These calculated values have been blurred a little, so none is exact

{"formula": "corundum (aluminium oxide)", "case": "Ga_Al–Cl_O center", "xc": "approximate HSE06", "binding energy of the complex for Cl_O (q = +1) + Ga_Al (q = +1) → (Cl_O–Ga_Al) (q = +2) (isolated defects minus complex) [eV]": 0.37}
{"formula": "monoclinic hafnium dioxide", "case": "F_i–Sn_Hf center", "xc": "approximate HSE06", "remark": "Sn_Hf–F_i(+1) can rearrange into a lower defect; Sn_Hf–F_i(+1) is lower with its parts further apart; Sn_Hf–F_i can rearrange into a lower defect; F_i(+1) can rearrange into a lower defect; F_i can rearrange into a lower defect", "binding energy of the complex for Sn_Hf (q = 0) + F_i (q = +1) → (Sn_Hf–F_i) (q = +1) (isolated defects minus complex) [eV]": 0.65}